Estimates, from a fitted model

Columns: ML-estimated forbidden gap [eV]; ML-estimated electronic dielectric constant; ML-estimated thermal conductivity λ [W/(m K)]; ML-estimated formation enthalpy [eV/atom]
Rb3YbTaAsS11: 1.80 4.38 0.80 -1.04
Sr3Yb4Se9: 1.90 6.2 1.4 -2.10
Tl4BiSbCl12: 2.69 4.06 0.36 -1.03
Li4.6Cr0.4TeO6: 2.86 3.33 2.3 -2.04
NaRb2ScI6: 2.83 3.54 0.54 -1.57
Cs3Bi1.46P0.54Br9: 2.45 4.23 0.25 -1.30
Cs1.8Rb0.2LiYCl6: 7.41 2.77 0.70 -2.49
K3B5.25Au0.75FO10: 3.41 2.44 2.2 -2.47
Os0.2Nb0.8O2F: 1.93 4.37 2.4 -2.66
AgAl0.96In0.04S2: 3.20 5.0 0.8 -0.90
CsCu2TeS6: 1.82 6.2 0.77 -0.38
KAlW3Cl2O10: 3.96 3.26 2.0 -2.29
K2VAgTe0.25S3.75: 1.77 4.94 0.78 -0.99
In0.5P0.14Ga0.5As0.86: 1.00 11.1 5.5 -0.35
Ca5Sb2.9N0.1 (P63/mcm): 0.97 10.4 1.3 -1.08
Ca2TbTaSi7O20: 5.98 2.74 2.5 -3.27
RbCuB (I4/mmm): 1.92 4.88 18 0.13
NaInPHO5: 4.94 2.75 2.6 -2.16
Lu2Ta2Bi2As4O21: 3.48 4.19 1.7 -2.24
Gd7GaB12O30: 6.29 3.23 4.3 -3.19
BiIrYO4Cl: 1.60 5.6 2.2 -1.96
CsCe2CuS4: 1.80 5.2 1.0 -1.93
KTmH2C2SO9: 6.42 2.59 1.4 -1.93
Cs2NbKSe4: 2.55 4.06 0.61 -1.29